Estimates from a network trained on simulations for materials that may not exist (not first-principles results).

## TaZrN3 (space group R3c, #161)
ML-r2SCAN meta-GGA results
compression modulus: 234 GPa